Machine-learning estimates, not calculations

estimated HSE06 gives interstitial Cu next to interstitial K in α-Al2O3 (remark: shallow levels aren't counted) a location of ε(+2/0) above the valence band edge of 6.53 eV.
ML-estimated HSE06 predicts that Ca substituting for Hf paired with an extra, interstitial N atom in monoclinic HfO2 (P21/c) (remark: shallow levels aren't counted) has a position of the +1/0 level above the VBM of 1.61 eV.
ML-predicted DFT-HSE06 predicts that a vanadium interstitial defect neighboring F incorporated on the O sublattice in monoclinic zirconia (remark: shallow levels aren't counted) has a charge-state transition level (2+/+) referenced to the VBM of 3.82 eV.
ML-estimated HSE06 gives Si in place of one Ga atom beside K replacing a Ga atom in zinc-blende GaAs (remark: shallow levels aren't counted) a 0/-1 level, VBM-referenced of 0.35 eV.
estimated HSE06 gives Y on the Hf sublattice directly beside Sr at a site normally held by Si in hafnon, HfSiO4 (remark: shallow levels aren't counted) a 0/-1 ionization level above the VBM of 1.24 eV.
surrogate HSE06 gives fluorine on the nitrogen site beside carbon replacing a boron atom in h-BN (remark: shallow levels aren't counted) a transition level for +2/+1 relative to the VBM of 0.92 eV.
surrogate HSE06 predicts that the Al_La-Ni_i complex in hexagonal La2O3 (P-3m1) (remark: shallow levels aren't counted) has a transition level above valence band (-1/-2) of 4.98 eV.
ML-estimated HSE06 predicts that Mn on Al's site next to O on N's site in wurtzite AlN (remark: shallow levels aren't counted) has a (+1/0) level measured from the valence band maximum of 1.54 eV.
surrogate HSE06 predicts that the Te_Ge-Ge_i complex in germanium (remark: shallow levels aren't counted) has a +1/0 level relative to the VBM of 0.65 eV.
estimated HSE06 predicts that Te at an O site paired with an extra, interstitial N atom in bixbyite In2O3 (remark: shallow levels aren't counted) has a position of the +1/0 level above the VBM of 2.12 eV.
ML-predicted HSE06 gives the Mn_Ge-N_O pair in rutile GeO2 (P42/mnm) (remark: shallow levels aren't counted) a location of ε(+2/+1) above the valence band edge of 0.52 eV.
surrogate HSE06 predicts that the Ag_C substitutional defect and Ge substituting for Si side by side in 3C-SiC (remark: shallow levels aren't counted) has a E(+2/+1) − E_VBM of 0.37 eV.